Estimates for ideal, clean interfaces

Calculations on Im-3 CoSb3 (110) on a Fm-3m K2O (110) substrate with surrogate r2SCAN+rVV10 yield an interfacial work of separation of 1.45 J/m².

Calculations on Pmmn RuB2(001) on Pm-3m Na3OCl(100) with surrogate r2SCAN+rVV10 (remark: this method failed a lab check: work of separation) yield an interfacial work of separation of 1.81 J/m².

Calculations on I-42d ZnGeAs2 (101) on an I-42d ZnCN2 (110) substrate with surrogate r2SCAN+rVV10 yield an interfacial work of separation of 0.49 J/m².

Calculations on P63/mcm Mn5Ge3(10-10) on P63/mmc Ru(10-11) with surrogate r2SCAN+rVV10 yield an interfacial work of separation of 4.08 J/m².

With surrogate r2SCAN+rVV10, we obtain for I41/amd YSi2 (001) on a Pm-3m NdCd (100) substrate an interfacial work of separation of 3.02 J/m².

Calculations on P4/nmm ZrSiS (001) on a Pnma Cr3C2 (001) substrate with surrogate r2SCAN+rVV10 yield an interfacial work of separation of 2.19 J/m².

With surrogate r2SCAN+rVV10, we obtain for I4/mcm W2B (101) on a Pnma PtSi (011) substrate an interfacial work of separation of 4.11 J/m².

With surrogate r2SCAN+rVV10, we obtain for P63/mmc Lu (10-11) on an I4/mcm Co2B (101) substrate an interfacial work of separation of 4.4 J/m².